A fitted model's guesses for possibly hypothetical materials:

Within ML-r²SCAN+rVV10, Cs4CaMgBr6Cl2 (space group C2/c, monoclinic) is found to have an effective mass of electrons of 0.40 m_0.
Sr7SnTa32O88 (space group P312) was studied in ML-r²SCAN, where its effective mass of electrons equals 4.1 m_0.
Ca3WN4 (space group Pmn21) was studied in ML-r²SCAN, where its effective mass of electrons equals 1.81 m_0.
Within ML-r²SCAN, Hf3TiAs2SeS10 (space group Ima2) is found to have an effective mass of electrons of 1.46 m_0.
Within ML-r²SCAN+rVV10, CuNbMo2S6 (space group Pnma) is found to have an effective mass of electrons of 1.24 m_0.
Within ML-r²SCAN+rVV10, RaTlCl5 (space group Immm, orthorhombic) is found to have an effective mass of electrons of 0.49 m_0.
Within ML-r²SCAN, BaSrNbN5 (space group P1, triclinic) is found to have an effective mass of electrons of 1.54 m_0.
Na2Ho2Hg4SbCl13O2 (space group P-1, triclinic) was studied in ML-r²SCAN+rVV10, where its effective mass of electrons equals 1.24 m_0.
Be4ZrO7 (space group F-43m, cubic) was studied in ML-r²SCAN, where its effective mass of electrons equals 2.12 m_0.
Ga(NH3)2Se4 (space group P2_1, monoclinic) was studied in ML-r²SCAN+rVV10, where its effective mass of electrons equals 0.97 m_0.
RbBaCu2P3H2O12 (space group Pm, monoclinic) was studied in ML-r²SCAN, where its effective mass of electrons equals 14.4 m_0.
Within ML-r²SCAN, Na2Mo3S4 (space group P-1, triclinic) is found to have an effective mass of electrons of 1.50 m_0.
Within ML-r²SCAN+U, Cs2NiCoF6 (space group Cmmm, orthorhombic) is found to have an effective mass of electrons of 29 m_0.
monoclinic MnC2O4·2H2O was studied in ML-r²SCAN+U+rVV10, where its effective mass of electrons equals 5.2 m_0.
FeTiSnO6 (space group P2_1, monoclinic) was studied in ML-r²SCAN+U, where its effective mass of electrons equals 2.74 m_0.
ZnF2 (space group P21/c) was studied in ML-r²SCAN, where its effective mass of electrons equals 0.45 m_0.
Y2Zn2S5 (space group C2/c, monoclinic) was studied in ML-r²SCAN, where its effective mass of electrons equals 0.78 m_0.
Within ML-r²SCAN, SrInGaTe2S2 (space group P-1) is found to have an effective mass of electrons of 0.47 m_0.
Within ML-r²SCAN+rVV10, Rb8La7YPa4Se24 (space group P-1, triclinic) is found to have an effective mass of electrons of 10.7 m_0.
Within ML-r²SCAN+U, Li2MnIrO6 (space group C2, monoclinic) is found to have an effective mass of electrons of 4.9 m_0.
Within ML-r²SCAN+rVV10, C20H30N4O10 (space group P-1, triclinic) is found to have an effective mass of electrons of 8.6 m_0.
CuScSnSe2S (space group Cmcm) was studied in ML-r²SCAN, where its effective mass of electrons equals 0.65 m_0.
Within ML-r²SCAN+U, CaZrW(PO4)3 (space group Cc) is found to have an effective mass of electrons of 11.7 m_0.
Within ML-r²SCAN, Sr3Mg3TiZnS10 (space group P1, triclinic) is found to have an effective mass of electrons of 5.1 m_0.
Within ML-r²SCAN, Cs7NaGe8Se20 (space group P-43m, cubic) is found to have an effective mass of electrons of 0.83 m_0.
Rb2SiTe5 (space group I4/mcm, tetragonal) was studied in ML-r²SCAN+rVV10, where its effective mass of electrons equals 0.40 m_0.
Within ML-r²SCAN, InSb3(PO4)6 (space group Pc, monoclinic) is found to have an effective mass of electrons of 0.71 m_0.
OsAsTe (space group Cmc2_1, orthorhombic) was studied in ML-r²SCAN, where its effective mass of electrons equals 1.11 m_0.
Within ML-r²SCAN+rVV10, Cs5Y2Sc3Cr5S25 (space group P-1, triclinic) is found to have an effective mass of electrons of 5.2 m_0.
Within ML-r²SCAN, cerium tantalum nitride (space group P2_1/m, monoclinic) is found to have an effective mass of electrons of 6.0 m_0.
Ba10La6Sc3AsO26 (space group P2/c) was studied in ML-r²SCAN, where its effective mass of electrons equals 1.23 m_0.
Within ML-r²SCAN+rVV10, C21H15FO2S (space group P2_1, monoclinic) is found to have an effective mass of electrons of 7.4 m_0.